Machine-learning estimates, not calculations

Formula & Functional & Remark & Result \\
\hline
bcc vanadium(111)/cubic rubidium hexachloroplumbate (111) & ML-predicted r2SCAN+rVV10 & this method failed a lab check: work of separation & interface separation energy 2.86 J/m^2 \\
magnesium tungstate ($\bar{1}$11) with an yttrium(0001) overlayer & ML-predicted r2SCAN+rVV10 & this method failed a lab check: a work of adhesion's change between two substrates & work of interfacial separation per unit area 2.66 J/m^2 \\
monoclinic Ir$_{4}$Si$_{5}$(001)/cubic FeNi$_{3}$(100) & ML-predicted r2SCAN+rVV10 & - & interface separation energy 4.33 J/m^2 \\
rhombohedral bismuth(01$\bar{1}$2)/cubic LaMg(110) & ML-predicted r2SCAN+rVV10 & - & interface separation energy 1.74 J/m^2 \\
D03 LaMg$_{3}$(110)/fcc gold(100) & ML-predicted r2SCAN+rVV10 & - & interface separation energy 3.1 J/m^2 \\
rhombohedral La$_{2}$GeI$_{2}$(0001)/rhombohedral sodium lutetium sulfide (10$\bar{1}$4) & ML-predicted r2SCAN+rVV10 & - & interface separation energy 0.26 J/m^2 \\
I4/mcm Hf2Ge(112) on R-3m Sr2NI(10-14) & ML-predicted r2SCAN+rVV10 & this method failed a lab check: work of separation & interface separation energy 1.59 J/m^2 \\
molybdenum monocarbide (10$\bar{1}$1) with an Al$_{3}$Sc(111) overlayer & ML-predicted r2SCAN+rVV10 & this method has passed no lab check, and failed one on pairs that react & work of interfacial separation per unit area 3.35 J/m^2 \\
hexagonal cadmium selenide (11$\bar{2}$0)/tetragonal copper gallium diselenide (101) & ML-predicted r2SCAN+rVV10 & - & interface separation energy 0.44 J/m^2 \\
orthorhombic cobalt digermanide (111)/orthorhombic indium monosulfide (100) & ML-predicted r2SCAN+rVV10 & this method failed a lab check: work of separation & interface separation energy 0.7 J/m^2 \\
bcc tungsten(110)/hexagonal InGaO$_{3}$(0001) & ML-predicted r2SCAN+rVV10 & this method failed a lab check: work of separation & interface separation energy 2.53 J/m^2 \\
hexagonal vanadium diboride (10$\bar{1}$2)/cubic nickel monoaluminide (110) & ML-predicted r2SCAN+rVV10 & - & interface separation energy 3.57 J/m^2 \\
Pm-3m ThRh3(110) on P21/m TiS3(001) & ML-predicted r2SCAN+rVV10 & this method failed a lab check: work of separation & interface separation energy 2.19 J/m^2 \\
monoclinic cobalt monogermanide (100)/orthorhombic aluminum titanate (010) & ML-predicted r2SCAN+rVV10 & this method failed a lab check: work of separation & interface separation energy 1 J/m^2 \\
orthorhombic titanium monosilicide (210)/hexagonal BaAgSb(10$\bar{1}$0) & ML-predicted r2SCAN+rVV10 & this method failed a lab check: work of separation & interface separation energy 1.04 J/m^2 \\
tetragonal V$_{8}$N(100)/cubic titanium carbide (100) & ML-predicted r2SCAN+rVV10 & - & interface separation energy 4.48 J/m^2 \\
Fm-3m Pt(111) on Fm-3m BaO(100) & ML-predicted r2SCAN+rVV10 & this method failed a lab check: work of separation & interface separation energy 1.15 J/m^2 \\
Cmmm Nb5B6(010) on P-6m2 NbN(10-10) & ML-predicted r2SCAN+rVV10 & - & interface separation energy 3.91 J/m^2 \\
cubic SrPd$_{2}$(111)/hexagonal palladium silicide (0001) & ML-predicted r2SCAN+rVV10 & - & interface separation energy 2.31 J/m^2 \\
zirconium carbide (001) with a lanthanum(001) overlayer & ML-predicted r2SCAN+rVV10 & this method has passed no lab check, and failed one on pairs that react & work of interfacial separation per unit area 1.98 J/m^2 \\
Imm2 Cu2GeTe3(101) on P63mc PbI2(0001) [4H polytype] & ML-predicted r2SCAN+rVV10 & this method failed a lab check: work of separation & interface separation energy 0.22 J/m^2 \\
monoclinic bismuth disulfide (10$\bar{1}$)/trigonal magnesium bromide (0001) & ML-predicted r2SCAN+rVV10 & - & interface separation energy 0.2 J/m^2 \\
Cmcm ZrSi(010) on I-43m Li3NbO4(100) & ML-predicted r2SCAN+rVV10 & this method failed a lab check: work of separation & interface separation energy 0.58 J/m^2 \\
bcc sodium(110)/orthorhombic chrome carbide (001) & ML-predicted r2SCAN+rVV10 & - & interface separation energy 1.17 J/m^2 \\